Output of a DFT surrogate for real and hypothetical materials:

1. praseodymium magnesium silicide PrMg₆Si₂ (P4/mmm, #123), silicon vacancy migration, path: the easiest: ML-r²SCAN on a learned potential's paths migration energy ΔEm 1.43 eV
2. lanthanum molybdenum nitride La₂MoN₃ (Immm, #71), nitrogen vacancy migration, path: the easiest: ML-r²SCAN on a learned potential's paths migration energy ΔEm 1.77 eV
3. LiY₆Ga₉Si₃Ge (I4̄m2, #119), gallium diffusing interstitially, path: the easiest: ML-r²SCAN on a learned potential's paths migration energy ΔEm 0.51 eV
4. strontium gold antimonide Sr₈AuSb₅ (I4̄, #82), gold diffusing interstitially, path: the easiest: ML-HSE06 on a learned potential's paths migration energy ΔEm 0.46 eV
5. Y₇B₇Te₇CO₁₆ (R3̄m, #166), yttrium vacancy migration, ion charge: 2, path: the easiest: ML-HSE06 on a learned potential's paths migration energy ΔEm 2.20 eV
6. rubidium mercury bromide RbHgBr₃ (Pm3̄m, #221), bromine vacancy migration, ion charge: -1, path: the easiest: ML-r²SCAN on a learned potential's paths migration energy ΔEm 0.24 eV
7. magnesium bismuth oxide MgBi₂O₆ (P3̄1m, #162), magnesium diffusing interstitially, ion charge: 2, path: the easiest: ML-r²SCAN on a learned potential's paths migration energy ΔEm 1.41 eV
8. Ti2AlO (P63/mmc), O migration by the vacancy mechanism, path: the easiest: ML-r²SCAN on a learned potential's paths migration energy ΔEm 2.63 eV
9. Ge2BAs (I-42d), As migration by the vacancy mechanism, path: the easiest: ML-HSE06 on a learned potential's paths migration energy ΔEm 2.34 eV
10. zinc magnesium oxide ZnMgO₂ (I4̄2d, #122), zinc vacancy migration, ion charge: 2, path: the easiest: ML-r²SCAN on a learned potential's paths migration energy ΔEm 1.02 eV
11. CdGaPS (R3m), S migration by the interstitial mechanism, path: the easiest: ML-r²SCAN+rVV10 on a learned potential's paths migration energy ΔEm 0.58 eV
12. CCu₂ (P6₂22, #180), copper vacancy migration, path: the easiest: ML-r²SCAN on a learned potential's paths migration energy ΔEm 0.52 eV
13. Na3TaO4 (C2/c), Na migration by the interstitial mechanism, charge: 1, path: the easiest: ML-r²SCAN on a learned potential's paths migration energy ΔEm 0.26 eV
14. thorium molybdenum nitride Th₃MoN₆ (I4/mmm, #139), molybdenum diffusing interstitially, ion charge: 2, path: the easiest: ML-HSE06 on a learned potential's paths migration energy ΔEm 0.99 eV
15. intermetallic Co₅Cu₈ (I4̄3m, #217), copper vacancy migration, path: the easiest: ML-r²SCAN on a learned potential's paths migration energy ΔEm 0.63 eV
16. intermetallic BaAl₅ (P6/mmm, #191), aluminum vacancy migration, path: the easiest: ML-r²SCAN on a learned potential's paths migration energy ΔEm 0.60 eV
17. yttrium zirconium niobium oxide YZrNbO₆ (Pban, #50), niobium vacancy migration, ion charge: 3, path: the easiest: ML-r²SCAN on a learned potential's paths migration energy ΔEm 2.70 eV
18. NaGd(SO₄)₂ (P2₁/m, #11), oxygen vacancy migration, ion charge: -2, path: the easiest: ML-r²SCAN on a learned potential's paths migration energy ΔEm 0.55 eV
19. Sb₅Ge₇ (I4mm, #107), germanium diffusing interstitially, path: the easiest: ML-r²SCAN on a learned potential's paths migration energy ΔEm 0.33 eV
20. lithium indium sulfide Li₂InS₃ (Pnma, #62), indium diffusing interstitially, ion charge: 2, path: the easiest: ML-HSE06 on a learned potential's paths migration energy ΔEm 0.53 eV
21. intermetallic FeAl₄ (Pnnm, #58), aluminum vacancy migration, path: the easiest: ML-r²SCAN on a learned potential's paths migration energy ΔEm 0.46 eV
22. CaGeN₂ (Pna2₁, #33), calcium vacancy migration, ion charge: 2, path: the easiest: ML-r²SCAN on a learned potential's paths migration energy ΔEm 0.78 eV
23. Th₅N₆H₂ (R3̄m, #166), hydrogen diffusing interstitially, ion charge: 2, path: the easiest: ML-HSE06 on a learned potential's paths migration energy ΔEm 0.93 eV
24. cobalt ruthenium fluoride CoRuF₅ (Pmm2, #25), fluorine vacancy migration, ion charge: -1, path: the easiest: ML-HSE06 on a learned potential's paths migration energy ΔEm 0.53 eV